Predictions of a model fitted to DFT for materials that may not exist (not calculations)

Calculations on a (001)-oriented orthorhombic RbN5 surface (Cmcm) with ML-DFT (r2SCAN) yield an IP of 5.62 eV.

With ML-r2SCAN+rVV10, we obtain for a (100)-oriented monoclinic Ca2SnS4 surface (C2/m) an IP of 5.93 eV.

Calculations on a (011)-oriented monoclinic MgWO4 surface (P21/c) with ML-DFT (r2SCAN) yield an IP of 7.95 eV.

With ML-DFT (r2SCAN), we obtain for a (10-2)-oriented monoclinic Ba3LaCuAs4 surface (P21) an IP of 2.91 eV.

With ML-r2SCAN+rVV10, we obtain for the (100) surface of C16H13BrO (P-1) an IP of 5.30 eV.

With ML-DFT (r2SCAN), we obtain for a (11-20)-oriented rhombohedral Ba3AgSbO6 surface (R-3c) an IP of 3.17 eV.

With ML-r2SCAN+rVV10, we obtain for the (100) surface of Tl2CaHgBr2Cl4 (P21/c) an IP of 6.80 eV.

With ML-r2SCAN+rVV10, we obtain for the (110) surface of BaAg2Se2 (I4/mmm) an IP of 4.59 eV.

With ML-DFT (r2SCAN), we obtain for a (100)-oriented tetragonal GaTiO3F surface (P4/m) an IP of 8.11 eV.

With ML-DFT (r2SCAN), we obtain for a (010)-oriented orthorhombic SrMg2O3 surface (Immm) an IP of 4.54 eV.

Calculations on the (100) surface of HfO2 (C2/m) with ML-DFT (r2SCAN) yield an IP of 7.66 eV.

With ML-DFT (r2SCAN), we obtain for a (110)-oriented orthorhombic SiO2 surface (Pbca) an IP of 8.12 eV.

Calculations on a (001)-oriented monoclinic CeSbS3 surface (P21/m) with ML-r2SCAN+D4 yield an IP of 4.90 eV.

Calculations on a (10-10)-oriented hexagonal ScSiCN surface (P63mc) with ML-DFT (r2SCAN) yield an IP of 4.47 eV.

Calculations on the (11-2) surface of Nd2TlAlO6 (P21/c) with ML-DFT (r2SCAN) (remark: 4f levels left out) yield an IP of 6.13 eV.

With ML-DFT (r2SCAN), we obtain for the (001) surface of NaGa(SO4)2 (C2/m) an IP of 6.23 eV.

With ML-DFT (r2SCAN), we obtain for the (001) surface of GaAl3N4 (Pmn21) an IP of 5.91 eV.

Calculations on a (111)-oriented orthorhombic Cs2NaTaS4 surface (Fddd) with ML-r2SCAN+rVV10 yield an IP of 4.57 eV.

With ML-DFT (r2SCAN), we obtain for a (11-20)-oriented rhombohedral Mg4BeSe5 surface (R3m) an IP of 6.26 eV.

Calculations on the (111) surface of Sr2Cu2O3 (C2/m) with ML-DFT (r2SCAN) yield an IP of 3.87 eV.

With ML-r2SCAN+U+rVV10, we obtain for a (010)-oriented monoclinic Ca3CoTiO6 surface (C2/c) an IP of 3.60 eV.

Calculations on a (211)-oriented tetragonal CaMgSi2P4 surface (I-4) with ML-r2SCAN+rVV10 yield an IP of 4.88 eV.

Calculations on a (11-4)-oriented monoclinic NaNpCl6 surface (C2/m) with ML-r2SCAN+rVV10 yield an IP of 7.47 eV.

Calculations on a (01-12)-oriented rhombohedral PbMo6O12 surface (R-3) with ML-DFT (r2SCAN) yield an IP of 5.22 eV.

Calculations on the (211) surface of La2MnO4 (P42/ncm) with ML-r2SCAN+U yield an IP of 3.87 eV.

Calculations on a (100)-oriented orthorhombic NdHfO2N surface (Pna21) with ML-DFT (r2SCAN) (remark: 4f levels left out) yield an IP of 5.06 eV.

Calculations on a (110)-oriented tetragonal La4IrAl2Nd4O12 surface (I-42m) with ML-r2SCAN+U (remark: 4f levels left out) yield an IP of 2.85 eV.

Calculations on a (120)-oriented tetragonal Bi10Te4As6S5 surface (P42/m) with ML-r2SCAN+rVV10 yield an IP of 4.75 eV.

Calculations on the (10-2) surface of SrAlGeN3 (P21) with ML-r2SCAN+rVV10 yield an IP of 3.99 eV.

Calculations on a (112)-oriented tetragonal C15H17BrN2O4 surface (I4/m) with ML-r2SCAN+rVV10 yield an IP of 5.67 eV.

With ML-DFT (r2SCAN), we obtain for a (100)-oriented monoclinic ZnBe3Te4 surface (C2) an IP of 5.51 eV.